Surrogate-model predictions

compound & space group & case & theory & remark & result \\
\hline
h-BN & - & vanadium at an interstitial site next to H at an interstitial site & ML-HSE06 & - & E$_{bind}$ (H$_{i}$ (q = -1) + vanadium$_{i}$ (q = +1) -> (H$_{i}$–vanadium$_{i}$) (q = 0), energy cost of separating the pair) 2.42 eV \\
zinc-blende GaAs & F-43m & As on Ga's site next to a vacancy of As & surrogate HSE06 & - & E$_{bind}$ (neutral defects, energy cost of separating the pair) 1.72 eV \\
low quartz (SiO$_2$) & - & F at an interstitial site next to a Ca dopant on a Si site & ML-HSE06 & - & E$_{bind}$ (Fermi level in the middle of the gap, energy cost of separating the pair) -0.26 eV \\
2H-WS2 & P63/mmc & Te on S's site next to interstitial Cu & ML-HSE06 & - & E$_{bind}$ (neutral defects, energy cost of separating the pair) 0.03 eV \\
Cu2O & Pn-3m & Ga on Cu's site next to N on O's site & ML-HSE06 & - & E$_{bind}$ (Ga$_{Cu}$ (q = +1) + N$_{O}$ (q = -1) -> (Ga$_{Cu}$–N$_{O}$) (q = 0), energy cost of separating the pair) 1.05 eV \\
rutile TiO$_2$ & P4$_2$/mnm, #136 & Sn dopant on a Ti site next to a Mn dopant on a Ti site & estimated HSE06 & - & E$_{bind}$ (Mn$_{Ti}$ (q = +2) + Sn$_{Ti}$ (q = 0) -> (Mn$_{Ti}$–Sn$_{Ti}$) (q = +2), energy cost of separating the pair) -0.01 eV \\
hexagonal La$_2$O$_3$ & - & Sr dopant on a La site next to a Ga dopant on an O site & ML-predicted HSE06 & - & E$_{bind}$ (Ga$_{O}$ (q = +1) + Sr$_{La}$ (q = -1) -> (Ga$_{O}$–Sr$_{La}$) (q = 0), energy cost of separating the pair) 0.53 eV \\
Y2O3 & Ia-3 & Se migration by the vacancy mechanism, bixbyite, on O's site, paired with a vacancy of O, charge 0 & surrogate r2SCAN & - & migration barrier 3 eV \\
monoclinic HfO$_2$ & - & migration of the As$_{O}$–Va$_{O}$ pair, charge state +3 & estimated HSE06 & - & migration barrier 2.64 eV \\
theta-Al$_2$O$_3$ & - & Mn dopant on an Al site next to a Ga dopant on an Al site & ML-predicted HSE06 & shallow levels aren't counted & (+1/0) level relative to the valence band maximum 1.81 eV \\
wurtzite AlN & P63mc & Ga on Al's site next to Sr on Al's site & ML-predicted HSE06 & - & E$_{bind}$ (Ga$_{Al}$ (q = 0) + Sr$_{Al}$ (q = +1) -> (Ga$_{Al}$–Sr$_{Al}$) (q = +1), energy cost of separating the pair) 0.08 eV \\
4H-SiC & - & Y dopant on a C site next to C on the Si site & surrogate HSE06 & - & E$_{bind}$ (C$_{Si}$ (q = 0) + Y$_{C}$ (q = +2) -> (C$_{Si}$–Y$_{C}$) (q = +2), energy cost of separating the pair) 2.58 eV \\
InGaZnO4 & P2/m & Al on Zn's site next to Ba on Ga's site, an ordered alloy & ML-predicted HSE06 & - & E$_{bind}$ (Al$_{Zn}$ (q = +1) + Ba$_{Ga}$ (q = -1) -> (Al$_{Zn}$–Ba$_{Ga}$) (q = 0), energy cost of separating the pair) 0.48 eV \\
diamond cubic Si & - & Na at an interstitial site next to substitutional Bi & ML-HSE06 & shallow levels aren't counted & (+1/0) level relative to the valence band maximum 0.95 eV \\
beta-Si$_3$N$_4$ & - & nitrogen divacancy & ML-HSE06 & shallow levels aren't counted & (0/-1) level's depth below the conduction band minimum 2.47 eV \\
rutile GeO$_2$ & - & Li at an interstitial site next to H at an interstitial site & estimated HSE06 & - & E$_{bind}$ (Fermi level at the conduction band minimum, energy cost of separating the pair) 0.06 eV \\
bixbyite Sc$_2$O$_3$ & - & diffusion of interstitial Sb, charge state +5 & ML-estimated r2SCAN & - & migration barrier 2.4 eV \\
zinc-blende SiGe & F-43m & interstitial Mn next to interstitial O, an ordered alloy & surrogate HSE06 & - & E$_{bind}$ (neutral defects, energy cost of separating the pair) 0.48 eV \\
wurtzite GaN & - & H at an interstitial site next to a Hf dopant on a Ga site & estimated HSE06 & shallow levels aren't counted & (+2/0) level relative to the valence band maximum 2.1 eV \\
cubic ZnSe & - & Mn at an interstitial site next to H at an interstitial site & ML-HSE06 & - & E$_{bind}$ (H$_{i}$ (q = +1) + Mn$_{i}$ (q = 0) -> (H$_{i}$–Mn$_{i}$) (q = +1), energy cost of separating the pair) 1.05 eV \\
zincblende CdTe & - & diffusion of interstitial Br, charge state -1 & ML-predicted HSE06 & - & migration barrier 0.84 eV \\
rocksalt MgO & - & diffusion of interstitial Fe, charge state +1 & ML-HSE06 & - & migration barrier 0.28 eV \\
rutile SnO2 & P42/mnm & Y on Sn's site next to interstitial Cu & surrogate HSE06 & - & E$_{bind}$ (neutral defects, energy cost of separating the pair) 2.97 eV \\
zincblende GaP & F-43m, #216 & Se dopant on a P site next to an Al dopant on a Ga site & ML-HSE06 & - & E$_{bind}$ (Al$_{Ga}$ (q = 0) + Se$_{P}$ (q = +1) -> (Al$_{Ga}$–Se$_{P}$) (q = +1), energy cost of separating the pair) 0.02 eV \\